Machine-learning estimates (not calculations):

## amorphous Al48B32Si20 oxide
ML-r²SCAN with HSE06's shift results
remark: a learned potential made the glass; this method failed a lab check
estimated Tauc gap: 6.63 eV

## Co2Ti3V(PO4)6 (space group P1)
ML-DFT-HSE06 results
estimated band-gap energy: 1.74 eV